Rough figures, taken from calculations and perturbed at random

{"compound": "low quartz (SiO2)", "system": "Zr occupying one Si site adjacent to substitutional Sn on the Si site", "method": "approximate HSE06", "remark": "the host may rearrange around Sn_Si–Zr_Si(-1)", "0/-1 ionization level above the VBM [eV]": 5.65}
{"compound": "α-Al2O3", "space_group": "R-3c", "system": "N on O's site next to Zn on Al's site", "method": "approximate HSE06", "position of the +2/0 level above the VBM [eV]": 2.11}
{"compound": "zinc-blende GaAs", "system": "Ga vacancy", "method": "approximate HSE06", "remark": "v_Ga can rearrange into a lower defect", "location of ε(0/-1) above the valence band edge [eV]": 0.07}
{"compound": "InGaZnO4", "space_group": "P2/m", "system": "Zn on Ga's site next to a vacancy of In, an ordered alloy", "method": "approximate HSE06", "remark": "Zn_Ga–v_In(-4) can rearrange into a lower defect; Zn_Ga–v_In(-4) may not be converged; Zn_Ga–v_In can rearrange into a lower defect", "-3/-4 level, VBM-referenced [eV]": 2.59}
{"compound": "HfSiO4", "space_group": "I41/amd", "system": "1NN complex of Si substituting for Hf with Al at a site normally held by Si", "method": "approximate HSE06", "remark": "Al_Si–Si_Hf(+1) can rearrange into a lower defect; Al_Si–Si_Hf can rearrange into a lower defect; the host may rearrange around Al_Si–Si_Hf(+1); the host may rearrange around Al_Si–Si_Hf(+2)", "thermodynamic +2/+1 level above the valence band [eV]": 0.53}
{"compound": "polar orthorhombic HfO2", "system": "C on O's site next to N on O's site", "method": "approximate HSE06", "(+3/+1) level measured from the valence band maximum [eV]": 3.07}